Surrogate-model predictions

Formula  Method  Remark  Work of separation per unit area [J m⁻²]
F-43m CdSe(110) on Pnnm OsAs2(010)  ML-estimated r2SCAN+rVV10  -  0.6
Ga2AsP (100) (P-4m2) [zincblende (110)] on Cu3NbS4 (110) (P-43m)  ML-estimated r2SCAN+rVV10  -  1
SmSI (0001) (R-3m) on ZrO2 (111) (Fm-3m)  ML-estimated r2SCAN+rVV10  -  0.2
HfW2 (100) (Fd-3m) on Nb4AlC3 (0001) (P63/mmc)  ML-estimated r2SCAN+rVV10  -  4.7
LaTe (100) (Fm-3m) on Ti3AlC2 (0001) (P63/mmc)  ML-estimated r2SCAN+rVV10  -  1.9
Fd-3m Si(100) on Pnma MoO3(100)  ML-estimated r2SCAN+rVV10  -  3.5
P-3m1 ZrS2(0001) on R-3 MgPSe3(0001)  ML-estimated r2SCAN+rVV10  -  0.3
Ni3S2 (01-12) (R32) on ScSb (100) (Fm-3m)  ML-estimated r2SCAN+rVV10  -  1.8
YGe3 (001) (Cmcm) on LaGa2 (10-11) (P6/mmm)  ML-estimated r2SCAN+rVV10  -  1.7
Sc2C (01-11) (P-3m1) on BaSe (100) (Fm-3m)  ML-estimated r2SCAN+rVV10  this method failed a lab check: work of separation  0.7
P6/mmm SrPd5(10-10) on Fm-3m ScSe(100)  ML-estimated r2SCAN+rVV10  -  2.8
Mo3B2 (201) (P4/mbm) on W (110) (Im-3m)  ML-estimated r2SCAN+rVV10  -  5.4
BaMoO3 (110) (Pm-3m) on YNbO4 (010) (C2/c)  ML-estimated r2SCAN+rVV10  this method failed a lab check: work of separation  1.2
Sr2Si (100) (Pnma) on TbN (100) (Fm-3m)  ML-estimated r2SCAN+rVV10  -  0.8
CoPt (001) (P4/mmm) on TlF (100) (Pbcm)  ML-estimated r2SCAN+rVV10  this method failed a lab check: work of separation  1
Sr2SnS4 (010) (Ama2) on LiZnP (110) (F-43m)  ML-estimated r2SCAN+rVV10  -  0.8
Zr2Se (100) (Pnnm) on Pd7Se4 (010) (P21212)  ML-estimated r2SCAN+rVV10  -  2.4
Sn (101) (I41/amd) on Ba2ZnN2 (110) (I4/mmm)  ML-estimated r2SCAN+rVV10  this method failed a lab check: work of separation  1
Ti6O (0001) (P-31c) on ZrO2 (110) (Fm-3m)  ML-estimated r2SCAN+rVV10  this method failed a lab check: work of separation  3
C2/m Y2Si2O7(110) on I-42d CuBS2(101)  ML-estimated r2SCAN+rVV10  -  1
PtTe2 (0001) (P-3m1) on BAs (111)B (F-43m)  ML-estimated r2SCAN+rVV10  this method failed a lab check: work of separation  0.4
Fd-3m LiZn(111) on I4/mmm Dy2O2Te(101)  ML-estimated r2SCAN+rVV10  this method failed a lab check: work of separation  1.1
YAg (110) (Pm-3m) on Lu (10-11) (P63/mmc)  ML-estimated r2SCAN+rVV10  -  2.2
C2/m TaSb2(10-1) on Fm-3m NdTe(100)  ML-estimated r2SCAN+rVV10  -  1